| Formula | Method | Remark | Electron injection barrier [eV] |
|---|---|---|---|
| Ia-3 Dy2O3(110) with a Pbcn Mo2C(010) overlayer | ML-r2SCAN+rVV10 with HSE06 band edges | this method failed a lab check; 4f levels left out | 1.42 |
| Fm-3m CaS(100) with a Fm-3m TiN(100) overlayer, coincidence cell 2 | ML-r2SCAN+rVV10 with HSE06 band edges | this method failed a lab check | 0.65 |
| P6/mmm HfB2(10-11) on P4mm PbTiO3(100) | ML-r2SCAN+rVV10 with HSE06 band edges | this method failed a lab check | 0.41 |
| P63/mmc NbSe2(0001) on P4/nmm Bi2OS2(001) | ML-r2SCAN+rVV10 with HSE06 band edges | this method failed a lab check | 0.66 |
| Pa-3 RuTe2(111) with a P4/mmm FePd(101) overlayer | ML-r2SCAN+rVV10 with HSE06 band edges | this method failed a lab check | -0.39 |
| I4/mmm PbF4(001) with a Pnma Pt3Ge2(100) overlayer | ML-r2SCAN+rVV10 with HSE06 band edges | this method failed a lab check | -0.04 |
| P6_3/mmc CuScO2(10-10) with a P4/mbm Mo3B2(201) overlayer | ML-r2SCAN+rVV10 with HSE06 band edges | this method failed a lab check | 1.82 |
| P-3m1 La2O3(0001) with a P4/mbm Ta3B2(110) overlayer | ML-r2SCAN+rVV10 with HSE06 band edges | this method failed a lab check | 1.34 |